Rough figures, taken from calculations and perturbed at random.

The approximate HSE06 hybrid DFT migration barrier (in all three dimensions) for Ru diffusing interstitially in bixbyite scandium(III) oxide (Ia-3, no. 206, 1+ charge state, unpaired electrons: 1) is 2.1 eV.
For SnSe2/ZrSe3 bilayer, approximate r2SCAN+rVV10 with HSE06 band edges gives the electron barrier from the lower sheet into the upper as -0.63 eV.
Approximate r2SCAN meta-GGA puts the segregation energy (from the interior of Si0.75Ge0.25) for antimony occupying germanium or silicon sites at the interface of silicon grown on (001)-oriented Si0.75Ge0.25 (0.83×10¹⁴ per cm²) (remark: the alloy is an ordered stand-in) at about 0.02 eV.
Applied to a nitrogen–silicon divacancy (V_N–V_Si) in disilicon dinitride oxide (Cmc21, no. 36) (remark: v_N–v_Si(-2) can rearrange into a lower defect; v_N–v_Si can rearrange into a lower defect; v_N(0) can rearrange into a lower defect; v_N can rearrange into a lower defect; the host may rearrange around v_Si(-2); v_Si can rearrange into a lower defect), approximate r2SCAN meta-GGA gives the binding energy (positive if they attract) (v_N(0) + v_Si(-2) → v_N–v_Si(-2)) as about 5.26 eV.
For a system consisting of Cu migration by the interstitial mechanism in CdTe (F-43m, zinc-blende, charge +1), the approximate HSE06 hybrid DFT migration barrier (in all three dimensions) is 0.33 eV.
The approximate HSE06 hybrid DFT value of the migration barrier (in all three dimensions) for V_O-mediated N_O diffusion in α-quartz silicon dioxide (P3221, no. 154, 1+ charge state) (remark: r2SCAN's barrier changed by -0.33 eV from the smaller supercell to the larger, so it may not be converged in the cell's size; In r2SCAN a form with the empty site further from the guest, or the host further rearranged, lies up to 1.1 eV below the lowest compact form; The r2SCAN search in 72 sites also met a path whose top is at only about 3.4 eV) is 4.5 eV.
For the conduction offset (film less substrate) of a film of Fm-3m SrTe(100) on I4/mcm Ba3SiO5(001), approximate r2SCAN+rVV10 with HSE06 band edges yields -1.88 eV.
For an amorphous Ti0.50Si0.50 contact on Si (wide sample 3) with Se in place of the Si atom at site 2 in the film (adjacent to 4 Ti and 2 Si), the shift of the electron barrier at the approximate HSE06+SOC level of theory is about 0.1 eV.
The approximate HSE06 hybrid DFT migration barrier (within the (0 0 1) plane) for W migration by the interstitial mechanism in GaN (P63mc, wurtzite, charge +3, unpaired electrons: 1) is about 1.49 eV.
